Approximate values: calculated results with some random noise added.

The transition level below conduction band (-2/-3) obtained with approximate HSE06 for a pair made of an O-site vacancy and interstitial H (V_O–H_i) in zircon-type HfO4Si is 0.08 eV.
We consider interstitial O next to interstitial O in alpha-quartz SiO2 (P3221), for which the approximate HSE06 transition level below conduction band (0/-1) is 3.53 eV.
With approximate HSE06, the transition level below conduction band (-1/-2) for a Si-site vacancy (VSi) in zinc-blende GeSi (ordered alloy) is 0.4 eV.
Question: For F on O's site next to Li on Ga's site in beta-Ga2O3 (C2/m), what is the transition level below conduction band (+1/0) in approximate HSE06? Answer: 2.81 eV.
The transition level below conduction band (-3/-4) obtained with approximate HSE06 for a Sn-site vacancy (VSn) in rutile O2Sn (P42/mnm, no. 136) (remark: v_Sn(-4) may not be converged; v_Sn can rearrange into a lower defect) is 0.10 eV.
Applied to a pair made of a Ga dopant on a Mg site and a N dopant on an O site (GaMg–NO) in rock-salt MgO (remark: Ga_Mg–N_O(+4) may not be converged), approximate HSE06 gives the transition level below conduction band (+4/+2) as about 6.86 eV.
Question: For a pair made of a Hf dopant on a La site and an O-site vacancy (HfLa–VO) in A-type La2O3, what is the transition level below conduction band (+3/+2) in approximate HSE06? Answer: 1.2 eV.
For a pair made of a N dopant on an O site and a S dopant on an O site (NO–SO) in wurtzite OZn (remark: N_O–S_O can rearrange into a lower defect), the transition level below conduction band (+2/+1) at the approximate HSE06 level of theory is 2.33 eV.
According to approximate HSE06, the transition level below conduction band (+2/+1) for Nb on Zr's site next to interstitial O in monoclinic ZrO2 (P21/c) (remark: Nb_Zr–O_i(+1) is lower with its parts further apart) equals 3.91 eV.
Turning to a pair made of a S dopant on an O site and a Sn dopant on a Hf site (SO–SnHf) in m-HfO2 (remark: the host may rearrange around S_O–Sn_Hf(+6); S_O–Sn_Hf(+6) may not be converged; a level of S_O–Sn_Hf may be missing), the approximate HSE06 transition level below conduction band (+6/+4) amounts to about 5.44 eV.
[approximate HSE06] The transition level below conduction band (0/-1) for a pair made of an Al dopant on a Zn site and a Zn-site vacancy (AlZn–VZn) in zinc-blende SeZn (F-43m, no. 216) is about 1.77 eV.
What does approximate HSE06 give for the transition level below conduction band (-1/-2) of a pair made of a Ga dopant on a Hf site and a Ti dopant on a Hf site (GaHf–TiHf) in HfO4Zr (Pc, no. 7, ordered alloy)? about 1.33 eV.
For Be on Al's site next to Zn on Al's site in wurtzite AlN (P63mc), the transition level below conduction band (-1/-2) expected from approximate HSE06 is 4.18 eV.
For a pair made of a Sc dopant on a Si site and interstitial O (Sc_Si–O_i) in 4H-CSi, approximate HSE06 gives the transition level below conduction band (-1/-3) as about 0.31 eV.
[approximate HSE06] The transition level below conduction band (+2/+1) for a pair made of a Si dopant on an In site and a native O interstitial (Si_In–O_i) in c-In2O3 is 2.25 eV.
For a system consisting of a pair made of a Mg dopant on a Sc site and a Sc-site vacancy (MgSc–VSc) in cubic O3Sc2 (Ia-3, no. 206), the approximate HSE06 transition level below conduction band (0/-1) is 4.3 eV.
The transition level below conduction band (+1/0) that approximate HSE06 assigns to a pair made of a Sc dopant on an Al site and a Zr dopant on an Al site (ScAl–ZrAl) in wurtzite AlN is about 1.5 eV.
Note that the approximate HSE06 transition level below conduction band (+2/0) for a pair made of a Mg dopant on a Ga site and an As-site vacancy (MgGa–VAs) in cubic AsGa is about 0.72 eV.
